Neural-network predictions for real and hypothetical materials

When amorphous Hf79Pb11La10 oxide is calculated with ML-r2SCAN with HSE06's shift (remark: a learned potential made the glass; this method failed a lab check), the predicted Tauc bandgap Eg is 4.45 eV. We ran ML-optB86b-vdW on Po₇Y₄ in P-42m, No. 111 and found that its formation energy per atom is -1.04 eV atom⁻¹. When a Cl-for-O substitution in indium nitrate (In(NO₃)₃) in Cc, No. 9 is calculated with ML-r2SCAN with HSE06 band edges (remark: further charges may be stable), the ε(0/-1) − Ev is 2.89 eV. We ran ML-r²SCAN on the Cu₃LiO₄(100) surface in Cmmm, No. 65 and found that its γ_surf is 0.62 J/m^2. When Mg vacancy hopping in Mg₂₃Nd₆ in Fm-3m, No. 225 (path: the easiest) is calculated with ML-r2SCAN on a learned potential's paths, the E_mig is 0.53 eV. We ran ML-r²SCAN on Be₃CuIr₂ in P-3m1, No. 164 and found that its modulus of elasticity in shear is 116 GPa. We ran ML-r²SCAN on a (22-3) slab of vanadium(III) sulfide (V₂S₃) in C2/m, No. 12 and found that its E_vac − EF is 5.23 eV. When Ta₂Te₃ in R-3c, No. 167 is calculated with ML-r2SCAN+rVV10, the formation energy per atom is -0.23 eV atom⁻¹. When PdGa on AlGaSb₂ (110) is calculated with ML-r2SCAN with HSE06 band edges (remark: this method failed a lab check), the φBn is 0.47 eV. We ran ML-r²SCAN on the (100) surface of Al3GaIrW3O16 in P21/c (from the bulk band edges) and found that its VBM depth below vacuum is 5.86 eV. We ran ML-r²SCAN on Pd dissolved in Ru at 400 K and found that its grain boundary segregation free energy is -0.39 eV. When the B₃CoMn₂O₉(010) surface in C2/c, No. 15 is calculated with ML-RPBE, the energy of adsorption of CO (GGA-RPBE) is -0.44 eV. We ran ML-r²SCAN on the ordered Li₀.₅K₀.₅Mg(111) surface in P4₂/mmc, No. 131 and found that its γ_surf is 0.40 J/m^2. We ran ML-r2SCAN with HSE06 band edges on Mg on Se's site in CaMg3Se4 in P-3m1 (remark: further charges may be stable) and found that its ε(+1/0) − Ev is 2.47 eV. When MoFeRuBe in F-43m is calculated with ML-r²SCAN, the formation energy per atom is -0.05 eV atom⁻¹. When P and Si on each other's sites in Hf15Nb5Si2Ni6P4 in I4/mcm (charge: 0) is calculated with ML-r²SCAN, the E_f (close antisite pair) is 0.51 eV. We ran ML-r²SCAN on non-crystalline 29.9La₂O₃·46.8ZnO·23.4SiO₂ (remark: a learned potential made the glass) and found that its E_form is -2.97 eV atom⁻¹. We ran ML-HSE06 on the Ba₂Cu₂HgMgO₆(103) surface in P4/mmm, No. 123 (from the bulk band edges) and found that its VBM depth below vacuum is 4.87 eV. We ran ML-r²SCAN on As₆Mg₂₅N₄ in P6₃/mmc, No. 194 and found that its modulus of elasticity in shear is 37.0 GPa. When BaBi₂S₈U in P4₂/mbc, No. 135 is calculated with ML-r2SCAN+rVV10, the predicted electronic band gap is 0.65 eV. We ran ML-r²SCAN on In₃LaRhZn in Pmma, No. 51 and found that its ωp is 3.40 eV. When HgMg₂S₃ in Cmc2₁, No. 36 is calculated with ML-r2SCAN+rVV10, the modulus of elasticity in shear is 17.6 GPa. When CuIrPd in P4/nmm, No. 129 is calculated with ML-r²SCAN, the ωp is 5.57 eV. When amorphous Al53La35Sb7Ti5 oxide is calculated with ML-r²SCAN (remark: a learned potential made the glass), the E_form is -3.26 eV atom⁻¹.